# Properties predicted by machine learning for real and hypothetical materials (not simulated directly)

Ag₂Zn₃O₄ (Pmmm) was studied in ML-r2SCAN, where its estimated band gap equals 0.00 eV.

a LaMg₂ (111) contact to GaSb (111)A, coincidence cell 2 was studied in ML-r2SCAN+rVV10 with HSE06 band edges (remark: this method failed a lab check), where its barrier height Φ_Bn equals 0.35 eV.

Within ML-r2SCAN+rVV10, the (01-13) Sn₂SbP₃ surface (P-3m1) is found to have a work function Φ of 4.45 eV.

Within ML-r2SCAN+rVV10 with HSE06 band edges, P42/mnm RuO2(101) on Fm-3m Rb2Se(110) (remark: this method failed a lab check) is found to have a barrier height Φ_Bn of 1.17 eV.

the (2-1-12) GeSiS₃ surface (P-31m) was studied in ML-r2SCAN, where its surface energy per unit area equals 0.06 J m⁻².

Within an ML model of a learned potential, amorphous Si38Mg37Ta25 oxide is found to have a density ρ of 4.20 g/cc.

Within ML-r2SCAN with HSE06's shift, amorphous Si44Ca45Hf11 oxide (remark: a learned potential made the glass; this method failed a lab check) is found to have an estimated Tauc gap of 6.20 eV.

the In₀.₃₁₂₅Ga₀.₆₈₇₅P/Al₀.₁₈₇₅Ga₀.₈₁₂₅As₀.₃₇₅P₀.₆₂₅ interface grown on AlAs₀.₅₆₂₅P₀.₄₃₇₅(001) was studied in ML-HSE06 + spin-orbit coupling (remark: this method failed a lab check), where its conduction band offset (Al₀.₁₈₇₅Ga₀.₈₁₂₅As₀.₃₇₅P₀.₆₂₅ relative to In₀.₃₁₂₅Ga₀.₆₈₇₅P) equals -0.06 eV.

Within ML-r2SCAN, the (103) surface of Sr6Sc2ZnCu12Si3 (Pnma) is found to have a work function Φ of 2.93 eV.

Ba₄HfRe₂GeN₁₀ (Imma) was studied in ML-PBEsol, where its G equals 55 GPa.

Within ML-HSE06, Cr₂TiSnSi₂O₁₀ (P-1) is found to have an enthalpy of formation of -2.49 eV atom⁻¹.

Within ML-r2SCAN+rVV10, Pb(111) on MgO(110) (rock salt structure) (remark: this method failed a lab check) is found to have a reversible work per unit area to separate the interface into two free surfaces of 0.89 J m⁻².

B migration by the vacancy mechanism in AlB3O6 (Pca21) (charge: 2, path: the easiest) was studied in ML-r2SCAN on a learned potential's paths, where its activation energy for migration equals 2.13 eV.

Within ML-r2SCAN+rVV10 with HSE06 band edges, the Hf (10-10)/single-layer MoTe₂ contact (remark: this method failed a lab check) is found to have a barrier height Φ_Bn of 0.73 eV.

Within ML-r2SCAN, amorphous SiO2/HfO2 with an oxide layer of 75% Tl and 25% Mg (remark: a learned potential made the glass; this method failed a lab check; the HfO2 is largely crystalline) is found to have a V_t shift of -1.049 V.

Within ML-RPBE, the (102) surface of CeIrGaH (P4/nmm) is found to have a RPBE adsorption energy of HCOO of -2.34 eV.

Within ML-r2SCAN+rVV10, the interface between Pd (111) and TiAl-terminated antiperovskite-structured Ti₃AlC (001) (remark: this method failed a lab check) is found to have a reversible work per unit area to separate the interface into two free surfaces of 4.61 J m⁻².

Within ML-r2SCAN, amorphous Hf₃₀.₃La₁.₇Zr₁.₇O₆₆.₄ (remark: a learned potential made the glass) is found to have a static dielectric constant of 19.8.

Within ML-r2SCAN, BiSbSSe₂ (R3m) is found to have a bulk modulus B_0 of 25.0 GPa.

Within ML-r2SCAN with hybrid band edges, the a-Zr₂Nb₂O₉/single-layer WSe₂ insulator-semiconductor interface (remark: a learned potential made the glass; this method failed a lab check) is found to have an electron barrier height of 0.03 eV.

Within ML-r2SCAN, BiRhS (P21) is found to have an ε_s of 33.3.

the β-In₀.₅Ga₁.₅O₃/β-Al₁.₂₅Ga₀.₇₅O₃ interface grown on β-Ga₂O₃(001) was studied in an ML model of a dielectric-dependent hybrid + spin-orbit coupling (remark: this method failed a lab check), where its conduction band offset (β-Al₁.₂₅Ga₀.₇₅O₃ relative to β-In₀.₅Ga₁.₅O₃) equals 1.42 eV.

Within ML-HSE06, C₁₆H₂₃P₃O₆ (P1) is found to have an estimated band gap of 5.52 eV.

BaZrSe₃ (Pnma) was studied in ML-r2SCAN, where its isotopically pure average lattice thermal conductivity at 300 K (r2SCAN, BTE) equals 1.38 W m⁻¹ K⁻¹.

Within ML-r2SCAN with HSE06 band edges, interstitial Sc in Li2O (Fm-3m) (in the growth that favours it most) (remark: further charges may be stable) is found to have a formation energy with the Fermi level at midgap of 3.73 eV.

Within ML-HSE06, PtSe2O5 (C2/c) is found to have an electronic dielectric constant of 3.94.

the In₀.₃₁₂₅Al₀.₆₈₇₅P/In₀.₃₁₂₅Al₀.₅Ga₀.₁₈₇₅P interface grown on GaAs(110) was studied in ML-HSE06 + spin-orbit coupling (remark: this method failed a lab check), where its valence band offset (In₀.₃₁₂₅Al₀.₆₈₇₅P relative to In₀.₃₁₂₅Al₀.₅Ga₀.₁₈₇₅P) equals -0.09 eV.

Within ML-r2SCAN+rVV10, amorphous Si₂₂.₇Al₆.₅Zr₅.₂O₆₅.₆ (remark: a learned potential made the glass) is found to have a Young modulus of 74 GPa.

Within ML-r2SCAN, the (001) LuTc₂Mo surface (P4/nmm) is found to have a work function Φ of 2.90 eV.

Interstitial O in YPaO₄ (C2/m) was studied in ML-HSE06 (remark: further charges may be stable), where its (0/−) defect level above the top of the valence band equals 1.78 eV.

the (001) MnTi₄Se₈ surface (C2/m) was studied in ML-r2SCAN, where its surface energy per unit area equals 0.34 J m⁻².

Sn/Ti site exchange in TiSnO₄ (I4₁md) (charge: 0) was studied in ML-r2SCAN, where its close anti-site pair energy equals -0.21 eV.